According to an ML model of a dielectric-dependent hybrid+SOC, the junction between β-Al$_{1.25}$In$_{0.25}$Ga$_{0.5}$O$_{3}$ and β-Al$_{0.5}$In$_{0.25}$Ga$_{1.25}$O$_{3}$, strained to β-In$_{0.25}$Ga$_{1.75}$O$_{3}$ (010) (remark: this method failed a lab check) has an electron barrier from the first layer into the second of -0.49 eV.
According to an ML model of a dielectric-dependent hybrid+SOC, the junction between Y$_{0.5}$La$_{0.5}$ScO$_{3}$ and CaTi$_{0.25}$Zr$_{0.75}$O$_{3}$, strained to Sr$_{0.5}$Pb$_{0.5}$TiO$_{3}$ (001) (remark: this method failed a lab check) has an electron barrier from the first layer into the second of -1.78 eV.
According to ML-r²SCAN+rVV10, monoclinic Bi$_{2}$Se$_{3}$O$_{10}$(110) on tetragonal HfGeO$_{4}$(001) (remark: this method failed a lab check) has a work of separation of 0.58 J/m².
At the ML-r²SCAN on a learned potential's paths level, Ag migration by the vacancy mechanism in AgZn2GaTe4 in I-42m (charge: 1, path: the easiest) shows a migration barrier of 1.18 eV.
At the ML-r²SCAN with HSE06's shift level, amorphous Si68Fe32 oxynitride with 21% N (remark: a learned potential made the glass; this method failed a lab check) shows a predicted Tauc gap of 4.25 eV.
According to ML-r²SCAN+rVV10, Rb2PaCl7 in C2/c has a bulk modulus of 18.3 GPa.
At the ML-r2SCAN meta-GGA level, LiRhS$_{2}$ in P6$_{3}$mc shows a mean lattice thermal conductivity with one isotope of each element at 300 K by the Boltzmann equation in r2SCAN of 14.3 W/(m K).
At the ML-r²SCAN+rVV10 level, amorphous Nb51Fe21Ta20Si8 oxide (remark: a learned potential made the glass) shows a formation energy of -2.79 eV/atom.
At the ML-HSE06+SOC level, the junction between Al$_{0.0625}$Ga$_{0.9375}$As$_{0.375}$P$_{0.625}$ and GaAs, strained to GaAs (001) (remark: this method failed a lab check) shows a hole barrier from the first layer into the second of -0.20 eV.
According to ML-r2SCAN meta-GGA, Co$_{8}$BeAl$_{5}$ in Cmmm has a plasma frequency of 3.77 eV.
According to ML-r²SCAN+rVV10, ordered MgTe$_{0.5}$Se$_{0.5}$ in P-4m2 has a bulk modulus of 44.2 GPa.
According to ML-r²SCAN+rVV10, C$_{10}$H$_{2}$Cl$_{4}$F$_{3}$NO$_{2}$ in P-1 has a predicted band gap of 2.76 eV.
At the ML-HSE06+SOC level, Si0.875Ge0.0625Sn0.0625/Si0.28125Ge0.59375Sn0.125 on Si(110) (remark: this method failed a lab check) shows a hole barrier from the first layer into the second of -0.73 eV.
At the ML-r²SCAN with HSE06's shift level, (ZrO$_{2}$)$_{0.55}$(SiO$_{2}$)$_{0.45}$ glass (remark: a learned potential made the glass; this method failed a lab check) shows a predicted Tauc gap of 5.48 eV.
According to ML-r²SCAN+rVV10 with HSE06 band edges, tetragonal SrHBr(001) covered by cubic ScN(100) has a valence offset (film less substrate) of 3.16 eV.
At the ML-r²SCAN+rVV10 level, bilayer Mg2Tl2Se5 (remark: this method failed a lab check) shows a work of separation of 0.284 J/m².